# Output of a DFT surrogate for known or invented materials (not simulated directly)

| Crystal | Symmetry | Theory | sub-bandgap reflectance |
|---|---|---|---|
| Cu2F2O3Si | Pbcn, No. 60 | ML-r2SCAN meta-GGA | 0.079 |
| H26C30SN2O9 | R-3, No. 148 | ML-HSE06 hybrid DFT | 0.0649 |
| Ca3O4 | P42/mbc, No. 135 | ML-r2SCAN meta-GGA | 0.084 |
| CaF4O4Sr3Zn2 | Pc, No. 7 | ML-PBEsol+U | 0.079 |
| C3H3MnAgO6 | P213 | ML-r2SCAN+U+rVV10 and HSE06 | 0.0504 |
| ordered Sn0.25Ge0.25Si0.5 | I-42d, No. 122 | ML-HSE06 hybrid DFT | 0.328 |
| VCrSnPbO7 | P-1 | ML-r2SCAN meta-GGA | 0.171 |
| F3LiMg | P63/mmc, No. 194 | ML-HSE06 hybrid DFT | 0.0262 |
| double perovskite NdO6Sr2Ta | - | ML-r2SCAN meta-GGA | 0.115 |
| silver tetrafluoroborate (AgBF4) | Cmcm, No. 63 | ML-HSE06 hybrid DFT | 0.0326 |
| Bi2PdS4 | P4/ncc, No. 130 | ML-r2SCAN meta-GGA | 0.303 |
| O4RaSm2 | P-1, No. 2 | ML-r2SCAN meta-GGA | 0.108 |
| potassium lanthanum sulfide (KLaS2) | R-3m, No. 166 | ML-HSE06 hybrid DFT | 0.121 |
| LaO3PdRb | C2/m, No. 12 | ML-HSE06 hybrid DFT | 0.123 |
| Cs5Ga6InTe19 | P21/c, No. 14 | ML-r2SCAN and r2SCAN+rVV10 | 0.212 |
| Cr2MnO8 | C2/m, No. 12 | ML-r2SCAN and r2SCAN+rVV10 | 0.164 |